Approximate values from a learned model for possibly hypothetical materials (not calculations)

Bi₈Hg₃Ra₆O₂₃ (I2₁2₁2₁, no. 24)
functional: ML-HSE06 with spin-orbit coupling where it matters, averaged at 300 K, over all directions
mean hole mass in HSE06: 0.76 mₑ

Rh2OI4 (C2/c)
functional: ML-r²SCAN+U
remark: without LO-TO splitting
highest zone-center phonon: 496 cm⁻¹